Estimated by a model fitted to DFT

When a complex of Ga substituting for Mo and Nb on the Mo site in 2H-MoS2 (P63/mmc) is calculated with ML-HSE06, the pair binding energy at total charge 0 is 0.16 eV.